Surrogate-model predictions

cubic HfN(100) deposited on orthorhombic Nb3B4(001)
functional: ML-predicted r2SCAN+rVV10
work of separation: 5.41 J/m²

cubic La(100) deposited on orthorhombic TiGe2(001)
functional: ML-predicted r2SCAN+rVV10
work of separation: 2.55 J/m²

cubic CdTe(100) deposited on cubic NaCl(100)
functional: ML-predicted r2SCAN+rVV10
work of separation: 0.24 J/m²

tetragonal Ti5Te4(100) deposited on cubic PbS(110)
functional: ML-predicted r2SCAN+rVV10
remark: this method failed a lab check: work of separation
work of separation: 0.41 J/m²

orthorhombic PtSi(100) deposited on cubic Ge(100)
functional: ML-predicted r2SCAN+rVV10
remark: this method failed a lab check: work of separation
work of separation: 1.94 J/m²

I4/mmm Y2BiO2(103) on Fm-3m La(100)
functional: ML-predicted r2SCAN+rVV10
work of separation: 1.66 J/m²

Im-3m V(110) on Pmn21 Ag3AsS4(110)
functional: ML-predicted r2SCAN+rVV10
remark: this method failed a lab check: work of separation
work of separation: 3.65 J/m²

cubic LaRh2(110) deposited on hexagonal ZnO(11-20)
functional: ML-predicted r2SCAN+rVV10
remark: this method failed a lab check: work of separation
work of separation: 2.31 J/m²

bcc Na(100) deposited on cubic SrMg(111)
functional: ML-predicted r2SCAN+rVV10
work of separation: 0.71 J/m²

Fd-3m LaRh2(111) on Fm-3m SnTe(111)
functional: ML-predicted r2SCAN+rVV10
remark: this method failed a lab check: work of separation
work of separation: 2.89 J/m²

tetragonal Ni2B(110) deposited on bcc Ta(111)
functional: ML-predicted r2SCAN+rVV10
work of separation: 5.11 J/m²

hexagonal VP(10-10) deposited on β-Mn-type Mo3Al2C(100)
functional: ML-predicted r2SCAN+rVV10
work of separation: 3.41 J/m²

orthorhombic RuGa2(001) deposited on cubic RbF(100)
functional: ML-predicted r2SCAN+rVV10
work of separation: 0.41 J/m²

P-3m1 SiTe2(0001) on C2/c SrGeO3(10-1)
functional: ML-predicted r2SCAN+rVV10
remark: this method failed a lab check: work of separation
work of separation: 0.24 J/m²

hexagonal NbN(10-10) deposited on cubic BaMoO3(111)
functional: ML-predicted r2SCAN+rVV10
work of separation: 2.98 J/m²

γ′-Cu3Al(100) deposited on tetragonal MoSi2(110)
functional: ML-predicted r2SCAN+rVV10
work of separation: 3.48 J/m²